## La2Rh3As3 (Immm), (001) surface
ML-r2SCAN results
E_surf: 1.0 J m⁻²

## Ir2Pb4Se6FCl (No. 31)
ML-r²SCAN+rVV10 results
conduction-band effective mass: 0.5 m_e

## Mg(VO3)2 (P-1)
ML-r²SCAN+rVV10 results
remark: without LO-TO splitting
highest Γ-point phonon frequency: 992 cm⁻¹

## NiNaPS4 (No. 140), neutral vacant Na site (Vac_Na), Na-rich regime
ML-r²SCAN+rVV10 results
ΔE_f: 3.3 eV

## Ni4La2Ge3O13 (No. 14)
ML-r²SCAN and HSE06 results
ε_inf: 3.7

## amorphous B0.6Zr0.4N1.3 on 4H-SiC
ML-r²SCAN with hybrid band edges results
remark: a learned potential made the glass; this method failed a lab check
ΔE_c (B0.6Zr0.4N1.3 relative to 4H-SiC): 0.2 eV

## RuZn2 (Cmmm)
ML-r2SCAN results
formation energy: -0.1 eV atom⁻¹

## grossular garnet Al2Ca3Si3O12, N dopant on an O site (N_O)
ML-HSE06 results
remark: further charges may be stable
acceptor ionization energy (0/-): 3.2 eV

## AgNbO3/La0.5Y0.5Al0.75Sc0.25O3 (substrate: KNbO3(001))
an ML model of a dielectric-dependent hybrid+SOC results
remark: this method failed a lab check
conduction-band offset (La0.5Y0.5Al0.75Sc0.25O3 minus AgNbO3): 3.5 eV

## ordered Sn0.5Si0.5Te (No. 8)
ML-HSE06, on the structure from r²SCAN+rVV10 results
high-frequency dielectric constant (HSE06): 31

## Ti2PbO (Cmcm)
ML-r²SCAN+rVV10 results
formation energy: -1.4 eV atom⁻¹

## Mg24ZnNi7O32 (Pm-3m), (100) surface
ML-r²SCAN+U results
E_surf: 1.1 J m⁻²

## RbNaMgP2O7 (Pna21)
ML-r²SCAN+rVV10, quasi-harmonic to first order results
r²SCAN orientation-averaged coefficient of linear thermal expansion at 300 K: 16 ppm/°C

## Pt(111) bonded to Mo-terminated SrMoO3(001)
ML-r²SCAN+rVV10 results
remark: this method failed a lab check
ideal work of separation (W_sep): 2.5 J m⁻²

## InIr2Nb2Sb (No. 122), W dopant on a Nb site (W_Nb)
ML-DD-RSH-CAM results
remark: further charges may be stable
(+/0) donor level above the valence band: 0.8 eV

## β-AlxIn1−xGaO3 (x = 0.75)/β-AlGaO3 (substrate: β-Al0.25In0.25Ga1.5O3(001))
an ML model of a dielectric-dependent hybrid+SOC results
remark: this method failed a lab check
valence-band offset (β-Al0.75In0.25GaO3 minus β-AlGaO3): 0.1 eV